Y7TaIn2SiPt7 in C2/m by ML-r²SCAN (remark: probably metallic, and in good metals electrons carry most of the heat) -> minimum lattice thermal conductivity 0.561 W/(m K)
Te2AlTaS6 in C2/c by ML-r²SCAN -> gap slope with pressure -63 meV/GPa
La2GaSi in Amm2 by ML-r²SCAN -> Young's modulus 97 GPa
Ag2Au4In5 in C2/m by ML-r²SCAN -> interband ε2 (1.5 eV) 32.0